Task: estimate the ML-HSE06+SOC result for the interface of In0.75Ga0.25P with Al0.0625Ga0.9375As0.75P0.25 on a (001) In0.375Ga0.625As substrate (remark: this method failed a lab check).
Answer: VBM of In0.75Ga0.25P relative to Al0.0625Ga0.9375As0.75P0.25 -0.44 eV

Q: What does ML-HSE06+SOC give for the interface of In0.3125Ga0.6875As0.4375Sb0.5625 with AlAs0.5Sb0.5 on a (001) InP substrate (remark: this method failed a lab check)?
A: The VBM of In0.3125Ga0.6875As0.4375Sb0.5625 relative to AlAs0.5Sb0.5 is 0.65 eV.

Task: estimate the ML-HSE06+SOC result for CdS/Cd0.875Mg0.125S0.8125Te0.1875 on InP(110) (remark: this method failed a lab check).
Answer: VBM of CdS relative to Cd0.875Mg0.125S0.8125Te0.1875 -0.52 eV

Q: What does ML-HSE06+SOC give for the interface of GaAs0.125Sb0.875 with In0.5Al0.5As0.875Sb0.125 on a (110) AlAs0.5Sb0.5 substrate (remark: this method failed a lab check)?
A: The VBM of GaAs0.125Sb0.875 relative to In0.5Al0.5As0.875Sb0.125 is 0.85 eV.

Q: What does ML-HSE06+SOC give for the interface of In0.875Ga0.125As with In0.25Al0.75As0.6875Sb0.3125 on a (001) GaP substrate (remark: this method failed a lab check)?
A: The VBM of In0.875Ga0.125As relative to In0.25Al0.75As0.6875Sb0.3125 is 0.02 eV.

Task: estimate the ML-HSE06+SOC result for Si0.5625Ge0.4375/Si0.125Ge0.875 on Ge(001) (remark: this method failed a lab check).
Answer: VBM of Si0.5625Ge0.4375 relative to Si0.125Ge0.875 -0.24 eV

Q: What does ML-HSE06+SOC give for the interface of GaAs0.875P0.125 with aluminum antimonide on a (001) AlP substrate (remark: this method failed a lab check)?
A: The VBM of GaAs0.875P0.125 relative to AlSb is -0.77 eV.

Q: What does ML-HSE06+SOC give for the interface of In0.3125Ga0.6875As with InP0.75Sb0.25 on a (001) InP substrate (remark: this method failed a lab check)?
A: The VBM of In0.3125Ga0.6875As relative to InP0.75Sb0.25 is -0.10 eV.

Task: estimate the ML-HSE06+SOC result for InP/GaAs0.8125Sb0.1875 on InP(001) (remark: this method failed a lab check).
Answer: VBM of InP relative to GaAs0.8125Sb0.1875 -0.71 eV

Q: What does ML-HSE06+SOC give for the interface of In0.3125Ga0.6875P with Cd0.8125Mg0.1875S0.875Te0.125 on a (001) InP0.875Sb0.125 substrate (remark: this method failed a lab check)?
A: The VBM of In0.3125Ga0.6875P relative to Cd0.8125Mg0.1875S0.875Te0.125 is 0.84 eV.

Task: estimate the ML-HSE06+SOC result for the interface of Si0.96875Ge0.03125 with Si0.59375Ge0.40625 on a (001) Si0.75Ge0.25 substrate (remark: this method failed a lab check).
Answer: VBM of Si0.96875Ge0.03125 relative to Si0.59375Ge0.40625 -0.28 eV

Task: estimate the ML-HSE06+SOC result for the interface of In0.75Ga0.25P with In0.4375Ga0.5625As0.5625Sb0.4375 on a (001) InP substrate (remark: this method failed a lab check).
Answer: VBM of In0.75Ga0.25P relative to In0.4375Ga0.5625As0.5625Sb0.4375 -0.84 eV

Q: What does ML-HSE06+SOC give for the interface of indium phosphide with aluminum antimonide on a (001) GaAs0.125Sb0.875 substrate (remark: this method failed a lab check)?
A: The VBM of InP relative to AlSb is -0.58 eV.

Task: estimate the ML-HSE06+SOC result for the interface of aluminum arsenide with In0.6875Al0.3125P on a (001) InP substrate (remark: this method failed a lab check).
Answer: VBM of AlAs relative to In0.6875Al0.3125P 0.13 eV

Task: estimate the ML-HSE06+SOC result for the interface of In0.4375Ga0.5625As with AlAs0.5625Sb0.4375 on a (001) AlAs0.6875Sb0.3125 substrate (remark: this method failed a lab check).
Answer: VBM of In0.4375Ga0.5625As relative to AlAs0.5625Sb0.4375 0.05 eV

Task: estimate the ML-HSE06+SOC result for the interface of In0.375Al0.625P0.9375Sb0.0625 with GaAs0.6875P0.3125 on a (001) InP substrate (remark: this method failed a lab check).
Answer: VBM of In0.375Al0.625P0.9375Sb0.0625 relative to GaAs0.6875P0.3125 -0.49 eV

Task: estimate the ML-HSE06+SOC result for the interface of Hg0.3125Zn0.6875Se with Hg0.1875Zn0.25Cd0.3125Mg0.25Se on a (001) InP substrate (remark: this method failed a lab check).
Answer: VBM of Hg0.3125Zn0.6875Se relative to Hg0.1875Zn0.25Cd0.3125Mg0.25Se 0.26 eV

Task: estimate the ML-HSE06+SOC result for the interface of In0.8125Ga0.1875As with In0.875Ga0.125As0.375P0.625 on a (110) InP substrate (remark: this method failed a lab check).
Answer: VBM of In0.8125Ga0.1875As relative to In0.875Ga0.125As0.375P0.625 0.35 eV

Q: What does ML-HSE06+SOC give for the interface of aluminum arsenide with Al0.0625Ga0.9375As0.75Sb0.25 on a (001) InAs0.875P0.125 substrate (remark: this method failed a lab check)?
A: The VBM of AlAs relative to Al0.0625Ga0.9375As0.75Sb0.25 is -0.64 eV.

Q: What does ML-HSE06+SOC give for the interface of In0.375Ga0.625As with Al0.625Ga0.375As0.625Sb0.375 on a (001) InP substrate (remark: this method failed a lab check)?
A: The VBM of In0.375Ga0.625As relative to Al0.625Ga0.375As0.625Sb0.375 is -0.02 eV.

Q: What does ML-HSE06+SOC give for the interface of silicon with Si0.15625Ge0.84375 on a (001) Al0.5625Ga0.4375As substrate (remark: this method failed a lab check)?
A: The VBM of Si relative to Si0.15625Ge0.84375 is -0.47 eV.

Task: estimate the ML-HSE06+SOC result for the interface of Hg0.25Cd0.75S0.0625Te0.9375 with Hg0.0625Mg0.9375Te on a (001) CdTe substrate (remark: this method failed a lab check).
Answer: VBM of Hg0.25Cd0.75S0.0625Te0.9375 relative to Hg0.0625Mg0.9375Te 0.68 eV

Task: estimate the ML-HSE06+SOC result for In0.4375Al0.5625As/Hg0.25Zn0.75Te on InP(001) (remark: this method failed a lab check).
Answer: VBM of In0.4375Al0.5625As relative to Hg0.25Zn0.75Te -0.63 eV

Task: estimate the ML-HSE06+SOC result for the interface of In0.125Al0.8125Ga0.0625N with In0.25Ga0.75N on a (0001) In0.3125Al0.6875N substrate (remark: this method failed a lab check).
Answer: VBM of In0.125Al0.8125Ga0.0625N relative to In0.25Ga0.75N -0.53 eV

Task: estimate the ML-HSE06+SOC result for the interface of In0.1875Ga0.8125As0.0625Sb0.9375 with In0.25Ga0.75As on a (001) InP0.875Sb0.125 substrate (remark: this method failed a lab check).
Answer: VBM of In0.1875Ga0.8125As0.0625Sb0.9375 relative to In0.25Ga0.75As 0.61 eV

Q: What does ML-HSE06+SOC give for the interface of In0.3125Ga0.6875P with silicon on a (001) GaAs substrate (remark: this method failed a lab check)?
A: The VBM of In0.3125Ga0.6875P relative to Si is -0.24 eV.

Task: estimate the ML-HSE06+SOC result for the interface of cadmium telluride with Zn0.0625Cd0.8125Mg0.125Te on a (110) MgS0.0625Te0.9375 substrate (remark: this method failed a lab check).
Answer: VBM of CdTe relative to Zn0.0625Cd0.8125Mg0.125Te 0.12 eV

Task: estimate the ML-HSE06+SOC result for the interface of In0.9375Ga0.0625As with InAs0.4375P0.5625 on a (001) InP substrate (remark: this method failed a lab check).
Answer: VBM of In0.9375Ga0.0625As relative to InAs0.4375P0.5625 0.29 eV

Q: What does ML-HSE06+SOC give for the interface of Al0.1875Ga0.8125P with In0.5625Al0.4375P on a (001) GaAs substrate (remark: this method failed a lab check)?
A: The VBM of Al0.1875Ga0.8125P relative to In0.5625Al0.4375P is 0.30 eV.

Q: What does ML-HSE06+SOC give for Si0.1875Ge0.75Sn0.0625/Ge on Ge(110) (remark: this method failed a lab check)?
A: The VBM of Si0.1875Ge0.75Sn0.0625 relative to Ge is -0.04 eV.

Q: What does ML-HSE06+SOC give for the interface of In0.6875Al0.3125As with In0.3125Al0.6875As0.8125Sb0.1875 on a (001) InP substrate (remark: this method failed a lab check)?
A: The VBM of In0.6875Al0.3125As relative to In0.3125Al0.6875As0.8125Sb0.1875 is -0.02 eV.

Q: What does ML-HSE06+SOC give for the interface of germanium with Al0.125Ga0.875As0.75Sb0.25 on a (001) InP substrate (remark: this method failed a lab check)?
A: The VBM of Ge relative to Al0.125Ga0.875As0.75Sb0.25 is 0.44 eV.